According to ML-r²SCAN, Rb3In(PO4)2 (space group P-3m1) has an effective mass of a hole (m*_h) of 4.4 m_e.
At the ML-r²SCAN level, Rb3AmNb2O8 (space group P-3m1) shows an effective mass of a hole (m*_h) of 22.4 m_e.
According to ML-r²SCAN+U, Sr2YMn2AlO7 (space group Ima2) has an effective mass of a hole (m*_h) of 4.1 m_e.
At the ML-r²SCAN+rVV10 level, RbB5O6(OH)4·2H2O (space group C2/c) shows an effective mass of a hole (m*_h) of 19.9 m_e.
According to ML-r²SCAN, Sc4InN5 (space group C2/c) has an effective mass of a hole (m*_h) of 0.61 m_e.
According to ML-r²SCAN, K2Ca2IrO6 (space group C2/m) has an effective mass of a hole (m*_h) of 8.0 m_e.
At the ML-r²SCAN level, Cd(BF4)2 (space group C2/c) shows an effective mass of a hole (m*_h) of 18.6 m_e.
At the ML-r²SCAN level, Y2MgPtO6 (space group R3) shows an effective mass of a hole (m*_h) of 3.3 m_e.
According to ML-r²SCAN+rVV10, Tl(BH3)2Br (space group C2/c) has an effective mass of a hole (m*_h) of 1.58 m_e.
According to ML-r²SCAN+rVV10, BaB4Se7 (space group Pc) has an effective mass of a hole (m*_h) of 1.29 m_e.
At the ML-r²SCAN+rVV10 level, KBCl3 (space group R-3m) shows an effective mass of a hole (m*_h) of 3.03 m_e.
At the ML-r²SCAN level, Na2RhF5 (space group C2/c) shows an effective mass of a hole (m*_h) of 14.2 m_e.
At the ML-r²SCAN+rVV10 level, CsH4I3 (space group C2/m) shows an effective mass of a hole (m*_h) of 1.54 m_e.
At the ML-r²SCAN+rVV10 level, Ca3GeO5 (space group P4/ncc) shows an effective mass of a hole (m*_h) of 2.64 m_e.
According to ML-r²SCAN+rVV10, C13H15Br2NO3Ru (space group P-1) has an effective mass of a hole (m*_h) of 17.2 m_e.
According to ML-r²SCAN, CaTeO4 (space group P21/c) has an effective mass of a hole (m*_h) of 3.22 m_e.
According to ML-r²SCAN, Sr4ZrPt3O12 (space group P2_12_12_1) has an effective mass of a hole (m*_h) of 4.5 m_e.
At the ML-r²SCAN level, K2HfF6 (space group P-3m1) shows an effective mass of a hole (m*_h) of 10.7 m_e.
At the ML-r²SCAN level, Fr6ZnGa4AgF21 (space group P2_1/c) shows an effective mass of a hole (m*_h) of 38 m_e.
At the ML-r²SCAN level, NdWO4Cl (space group P1) shows an effective mass of a hole (m*_h) of 1.87 m_e.
At the ML-r²SCAN+rVV10 level, V4SeSO16 (space group Pnma) shows an effective mass of a hole (m*_h) of 7.3 m_e.
At the ML-r²SCAN+rVV10 level, CsBeNbSe4 (space group I-4) shows an effective mass of a hole (m*_h) of 1.24 m_e.
At the ML-r²SCAN+rVV10 level, C36H30Cl4O2P2Ti (space group P-1) shows an effective mass of a hole (m*_h) of 13.2 m_e.
At the ML-r²SCAN+U+rVV10 level, MgV2Cl6 (space group C2/m) shows an effective mass of a hole (m*_h) of 14.6 m_e.